Machine-learning estimates, not calculations

{"compound": "2H-WSe2", "system": "In_W–P_Se pair", "method": "ML-predicted hybrid DFT (HSE06)", "remark": "shallow levels aren't counted", "transition level below conduction band (-1/-2) [eV]": 0.69}
{"compound": "zinc-blende ZnSe", "space_group": "F-43m, cubic", "system": "Mg_Zn–Ti_Zn pair", "method": "estimated hybrid DFT (HSE06)", "remark": "shallow levels aren't counted", "transition level below conduction band (+2/+1) [eV]": 1.43}
{"compound": "Si-I", "system": "La_Si–O_i pair", "method": "estimated hybrid DFT (HSE06)", "remark": "shallow levels aren't counted", "transition level below conduction band (+1/0) [eV]": 0.33}
{"compound": "theta-Al2O3", "system": "Al_O–B_Al pair", "method": "ML-hybrid DFT (HSE06)", "remark": "shallow levels aren't counted", "transition level below conduction band (0/-1) [eV]": 2.05}
{"compound": "w-AlN", "system": "Te_N–Te_N pair", "method": "surrogate hybrid DFT (HSE06)", "remark": "shallow levels aren't counted", "transition level below conduction band (+4/+3) [eV]": 5.41}
{"compound": "bixbyite In2O3", "space_group": "Ia-3, cubic", "system": "Ba_In–Ti_In pair", "method": "ML-estimated hybrid DFT (HSE06)", "remark": "shallow levels aren't counted", "transition level below conduction band (+1/0) [eV]": 2.03}
{"compound": "HfZrO4", "space_group": "Pc, monoclinic", "system": "Te_O–Hf_i pair, ordered alloy structure", "method": "ML-hybrid DFT (HSE06)", "remark": "shallow levels aren't counted", "transition level below conduction band (0/-1) [eV]": 0.57}
{"compound": "monoclinic ZrO2", "space_group": "P21/c, monoclinic", "system": "Nb_Zr–P_O pair", "method": "ML-estimated hybrid DFT (HSE06)", "remark": "shallow levels aren't counted", "transition level below conduction band (-1/-2) [eV]": 0.53}
{"compound": "β-Ga2O3", "space_group": "C2/m", "system": "F on O's site next to interstitial Fe", "method": "ML-estimated hybrid DFT (HSE06)", "remark": "shallow levels aren't counted", "transition level below conduction band (+3/+2) [eV]": 2.5}
{"compound": "cubic Y2O3", "space_group": "Ia-3", "system": "S on O's site next to Zr on Y's site", "method": "ML-estimated hybrid DFT (HSE06)", "remark": "shallow levels aren't counted", "transition level below conduction band (+5/+3) [eV]": 4.96}
{"compound": "rhombohedral perovskite LaAlO3", "system": "In_Al–Mg_La pair", "method": "estimated hybrid DFT (HSE06)", "remark": "shallow levels aren't counted", "transition level below conduction band (+2/+1) [eV]": 5.23}
{"compound": "zinc-blende GaSb", "system": "Sc_Ga–v_Ga pair", "method": "surrogate hybrid DFT (HSE06)", "remark": "shallow levels aren't counted", "transition level below conduction band (0/-1) [eV]": 0.71}
{"compound": "alpha-quartz GeO2", "space_group": "P3121", "system": "Cd on Ge's site next to Ti on Ge's site", "method": "ML-hybrid DFT (HSE06)", "remark": "shallow levels aren't counted", "transition level below conduction band (+1/0) [eV]": 4.74}
{"compound": "4H-SiC", "space_group": "P63mc, hexagonal", "system": "F_i–Ni_i pair", "method": "ML-predicted hybrid DFT (HSE06)", "remark": "shallow levels aren't counted", "transition level below conduction band (0/-1) [eV]": 1.5}
{"compound": "α-quartz SiO2", "space_group": "P3221", "system": "Li on Si's site next to Zr on Si's site", "method": "ML-estimated hybrid DFT (HSE06)", "remark": "shallow levels aren't counted", "transition level below conduction band (+1/0) [eV]": 6.21}
{"compound": "zinc-blende GaP", "space_group": "F-43m, cubic", "system": "O_P–Sr_Ga pair", "method": "estimated hybrid DFT (HSE06)", "remark": "shallow levels aren't counted", "transition level below conduction band (0/-1) [eV]": 0.42}
{"compound": "A-type La2O3", "system": "Mg_La–Mn_i pair", "method": "estimated hybrid DFT (HSE06)", "remark": "shallow levels aren't counted", "transition level below conduction band (+1/0) [eV]": 2.32}
{"compound": "anatase TiO2", "space_group": "I41/amd, tetragonal", "system": "C_O–Ge_Ti pair", "method": "ML-predicted hybrid DFT (HSE06)", "remark": "shallow levels aren't counted", "transition level below conduction band (+1/-2) [eV]": 0.34}
{"compound": "tetragonal SrTiO3", "space_group": "I4/mcm", "system": "Br on O's site next to Cd on Ti's site", "method": "ML-estimated hybrid DFT (HSE06)", "remark": "shallow levels aren't counted", "transition level below conduction band (+3/+1) [eV]": 2.87}
{"compound": "InGaZnO4", "space_group": "P2/m, monoclinic", "system": "Ca_In–S_O pair, ordered alloy structure", "method": "surrogate hybrid DFT (HSE06)", "remark": "shallow levels aren't counted", "transition level below conduction band (+4/+3) [eV]": 2.74}
{"compound": "monoclinic HfO2", "space_group": "P21/c", "system": "Li on Hf's site next to interstitial Cu", "method": "ML-estimated hybrid DFT (HSE06)", "remark": "shallow levels aren't counted", "transition level below conduction band (0/-1) [eV]": 4.13}